Estimates for ideal, clean interfaces

* P3221 SiO2(10-10) on I-42d CdSnAs2(110): estimated r2SCAN+rVV10 interfacial work of separation 1.41 J m-2
* Co<sub>2</sub>MnAl(110)/SrRuO<sub>3</sub>(100): estimated r2SCAN+rVV10 interfacial work of separation 3.09 J m-2
* Ti<sub>3</sub>InN(110)/PbS(110): estimated r2SCAN+rVV10 (remark: this method failed a lab check: work of separation) interfacial work of separation 2.9 J m-2
* Pbcn Mo2C(101) on P63/mmc MoTe2(0001): estimated r2SCAN+rVV10 (remark: this method failed a lab check: work of separation) interfacial work of separation 1.5 J m-2
* SrS(100)/Cs<sub>2</sub>GeF<sub>6</sub>(110): estimated r2SCAN+rVV10 interfacial work of separation 0.37 J m-2
* Pm-3m CoGa(110) on Fm-3m SrCl2(111): estimated r2SCAN+rVV10 (remark: this method failed a lab check: work of separation) interfacial work of separation 0.31 J m-2
* W<sub>2</sub>C(101)/Tl<sub>2</sub>O(0001): estimated r2SCAN+rVV10 (remark: this method failed a lab check: work of separation) interfacial work of separation 1.47 J m-2
* Ag(111)/TaNi<sub>3</sub>(100): estimated r2SCAN+rVV10 interfacial work of separation 2.99 J m-2
* Pm-3m HoRh(110) on Pm-3n V3Si(100): estimated r2SCAN+rVV10 interfacial work of separation 3.44 J m-2
* Pt<sub>2</sub>Si(101)/TiO<sub>2</sub>(101) (I4<sub>1</sub>/amd): estimated r2SCAN+rVV10 (remark: this method failed a lab check: work of separation) interfacial work of separation 0.66 J m-2
* R-3m Y2C(10-14) on Fd-3m ZrW2(110): estimated r2SCAN+rVV10 interfacial work of separation 3.13 J m-2
* P42/n Zr3Si(100) on I41/amd TiO2(112): estimated r2SCAN+rVV10 (remark: this method failed a lab check: work of separation) interfacial work of separation 2.27 J m-2
* P4/mmm NbIr(101) on Fm-3m ThGe(100): estimated r2SCAN+rVV10 interfacial work of separation 2.99 J m-2
* monoclinic MoO<sub>2</sub>(10-1)/Cr<sub>3</sub>Si(111): estimated r2SCAN+rVV10 interfacial work of separation 3.12 J m-2
* FePd(101)/PdCoO<sub>2</sub>(01-15): estimated r2SCAN+rVV10 interfacial work of separation 2.91 J m-2
* Fm-3m ThGe(100) on Pm-3m PrB6(111): estimated r2SCAN+rVV10 interfacial work of separation 1.65 J m-2
* Fm-3m Ag(110) on Cmcm ScGe2(021): estimated r2SCAN+rVV10 interfacial work of separation 1.95 J m-2
* HfW<sub>2</sub>(110)/SrMg(100): estimated r2SCAN+rVV10 interfacial work of separation 2.83 J m-2
* cubic La(100)/rhombohedral Al<sub>2</sub>O<sub>3</sub>(11-23): estimated r2SCAN+rVV10 (remark: this method failed a lab check: work of separation) interfacial work of separation 2.15 J m-2
* YRh<sub>2</sub>(111)/Te(10-10): estimated r2SCAN+rVV10 (remark: this method failed a lab check: work of separation) interfacial work of separation 2.8 J m-2
* TiAl<sub>3</sub>(101)/BaAg<sub>2</sub>(011): estimated r2SCAN+rVV10 interfacial work of separation 1.83 J m-2
* Ni<sub>2</sub>Ge(101)/Y<sub>2</sub>BiO<sub>2</sub>(103): estimated r2SCAN+rVV10 interfacial work of separation 1.72 J m-2
* Co(0001) on SnO(001) (litharge structure): estimated r2SCAN+rVV10 (remark: this method failed a lab check: a work of adhesion's change between two substrates) interfacial work of separation 1.81 J m-2
* Cs<sub>2</sub>ZrCl<sub>6</sub>(100)/AgAlTe<sub>2</sub>(110): estimated r2SCAN+rVV10 interfacial work of separation 0.17 J m-2
* Cr<sub>3</sub>C<sub>2</sub>(100)/Y<sub>2</sub>BiO<sub>2</sub>(001): estimated r2SCAN+rVV10 interfacial work of separation 2.74 J m-2
* Cs<sub>2</sub>S<sub>3</sub>(110)/CaIn<sub>2</sub>P<sub>2</sub>(0001): estimated r2SCAN+rVV10 interfacial work of separation 0.62 J m-2
* Hf(0001)/SnO<sub>2</sub>(101): estimated r2SCAN+rVV10 (remark: this method failed a lab check: a work of adhesion's change between two substrates) interfacial work of separation 6.22 J m-2
* BaSb<sub>2</sub>O<sub>6</sub>(11-20)/FeSe<sub>2</sub>(001): estimated r2SCAN+rVV10 interfacial work of separation 1.32 J m-2
* In(101) on Sn-ended CaSnO3(010) (orthorhombic perovskite structure): estimated r2SCAN+rVV10 (remark: this method failed a lab check: a work of adhesion's change between two substrates) interfacial work of separation 1.13 J m-2
* FeNi(001)/Sr<sub>3</sub>SiO(100): estimated r2SCAN+rVV10 (remark: this method failed a lab check: work of separation) interfacial work of separation 1.31 J m-2
* cubic CdS(110)/Na<sub>2</sub>Se(111): estimated r2SCAN+rVV10 interfacial work of separation 0.43 J m-2
* TaON(100)/Rb<sub>2</sub>TeCl<sub>6</sub>(100): estimated r2SCAN+rVV10 interfacial work of separation 0.42 J m-2